Surrogate-model predictions

formula; theory; remark; work of separation [J/m²]
Im-3m W(110) on top of Immm K2PtS2(011); estimated r2SCAN+rVV10; this method failed a lab check: work of separation; 1
Hf(0001) deposited on Y2SiO5(001); estimated r2SCAN+rVV10; this method failed a lab check: a work of adhesion's change between two substrates; 1.8
C2/m TaSb2(001) on top of C2/m HgCdO2(11-1); estimated r2SCAN+rVV10; this method failed a lab check: work of separation; 2.8
F-43m InAs(111)A on top of P63/mmc LaSeF(0001); estimated r2SCAN+rVV10; -; 0.9
Im-3m Ta(100) on top of Pm-3m CsAu(110); estimated r2SCAN+rVV10; this method failed a lab check: work of separation; 1.6
P63/mmc Zr(10-10) on top of I-42d ZnSiAs2(110); estimated r2SCAN+rVV10; this method failed a lab check: work of separation; 2.9
Pm-3m ScAl3(110) on top of Fd-3m ZnAl2O4(110); estimated r2SCAN+rVV10; this method failed a lab check: work of separation; 2
Fm-3m InTe(111) on top of Cmcm YGe3(001); estimated r2SCAN+rVV10; -; 1
Pm-3m LaPb3(100) on top of Fm-3m Pt(111); estimated r2SCAN+rVV10; -; 3.4
P63mc CdS(0001)A on Fm-3m Na2S(111); estimated r2SCAN+rVV10; -; 0.6
P-4m2 AlInP2(100) [zincblende (110)] on top of Pmc21 ScAlN2(110) [wurtzite (10-10)]; estimated r2SCAN+rVV10; -; 1.4
Fm-3m PtIn2(110) on top of Cmcm CaPtO3(110); estimated r2SCAN+rVV10; this method failed a lab check: work of separation; 2.4
P63/mmc Hf(10-10) on top of Immm LiC(101); estimated r2SCAN+rVV10; this method failed a lab check: work of separation; 1.7
I41md TaP(001) on R-3m PdCoO2(01-15); estimated r2SCAN+rVV10; -; 4.2
P-42m AgIn5Se8(001) on top of R-3m SrCN2(01-12); estimated r2SCAN+rVV10; -; 0.4
Pnma GeSe(001) on top of Immm Rb2PtS2(001); estimated r2SCAN+rVV10; -; 0.4
P213 RhSi(111) on top of P-62m Pd2Si(0001); estimated r2SCAN+rVV10; -; 3.9
C2/m TaSb2(10-1) on top of Im-3m Fe(110); estimated r2SCAN+rVV10; -; 2.5
P63/mmc K3Bi(0001) on C2/m MnPS3(001); estimated r2SCAN+rVV10; -; 0.5
Im-3m Mo(100) on top of Pbcn Mo2C(111); estimated r2SCAN+rVV10; -; 5
P213 CoSi(100) on top of I4/mcm SrS2(001); estimated r2SCAN+rVV10; this method failed a lab check: work of separation; 2.2
Pm-3m HoMg(110) on Fd-3m HfMo2(111); estimated r2SCAN+rVV10; -; 3.4
Pm-3m VTc(111) on top of P-3m1 CaCd2Sb2(10-11); estimated r2SCAN+rVV10; this method failed a lab check: work of separation; 2.3
CoAl(110) deposited on VC(110); estimated r2SCAN+rVV10; this method has passed no lab check, and failed one on pairs that react; 4.3
Pb(111) on Na2O(111) (antifluorite structure); estimated r2SCAN+rVV10; this method failed a lab check: a work of adhesion's change between two substrates; 0.4
R-3c AlF3(10-14) on Fm-3m Na2Se(110); estimated r2SCAN+rVV10; -; 1
F-43m GaP(111)B on top of R-3m Sb2Te3(0001); estimated r2SCAN+rVV10; -; 0.4
Pm-3m ThRh3(100) on top of I-43d Y2C3(100); estimated r2SCAN+rVV10; -; 3.9
Pm-3m MgAu(111) on top of C2/m TiO(20-1); estimated r2SCAN+rVV10; -; 2
Fm-3m Tl2PtCl6(110) on top of P4/nmm BaHI(001); estimated r2SCAN+rVV10; -; 0.3
P63/mmc V2AlC(0001) on top of P-3m1 Ba5Nb4O15(0001); estimated r2SCAN+rVV10; this method failed a lab check: work of separation; 2
P63/mmc Ti2GaN(0001) on top of P63/m Si3N4(10-10); estimated r2SCAN+rVV10; this method failed a lab check: work of separation; 4.2